{"compound": "V3Mo3PPd3N6", "space_group": "Cmcm", "method": "ML-r²SCAN", "room-temperature resistivity [micro-ohm cm]": 42.0}
{"compound": "amorphous BaHfOxNy (Ba:Hf = 55:45, O:N = 49:51)", "method": "ML-r²SCAN+rVV10", "remark": "a learned potential made the glass", "Young's modulus (Y) [GPa]": 58}
{"compound": "H8C10N3ClO4", "space_group": "P-1", "system": "N on Cl's site, in the growth that favours it most", "method": "ML-r²SCAN with HSE06 band edges", "remark": "further charges may be stable", "formation energy with the Fermi level at midgap [eV]": 2.39}
{"compound": "Li8Mn3GeO9", "space_group": "Cm", "method": "ML-r²SCAN+U and HSE06", "clamped-ion dielectric permittivity ε(∞)": 3.09}
{"compound": "Be3AlTi4N7 (01-12) surface", "space_group": "P3m1", "method": "ML-r²SCAN", "surface energy [J/m²]": 1.82}
{"compound": "HfSnO4", "space_group": "P21212", "method": "ML-r²SCAN+rVV10", "average electron effective mass [m_0]": 0.42}
{"compound": "a-SiO2/a-HfO2 interface with Ac–In oxide interlayer (cation ratio 75:25)", "method": "ML-r²SCAN", "remark": "a learned potential made the glass; this method failed a lab check; the HfO2 is largely crystalline", "Vth shift [V]": -0.548}
{"compound": "Ca4CrO6", "space_group": "R-3c", "method": "ML-r²SCAN+rVV10", "estimated Eg [eV]": 0.46}
{"compound": "SrYSbPAu2", "space_group": "Cm", "method": "ML-r²SCAN", "formation energy per atom [eV per atom]": -1.01}
{"compound": "body-centered cubic V", "system": "Rh in dilute solid solution", "method": "ML-r²SCAN", "enthalpy of solution from the pure element [eV]": -1.70}
{"compound": "WON", "space_group": "P21/c", "method": "ML-HSE06", "estimated Eg [eV]": 0.33}
{"compound": "NaLaMo2O8", "space_group": "I-4", "method": "ML-HSE06", "static relative permittivity": 12.4}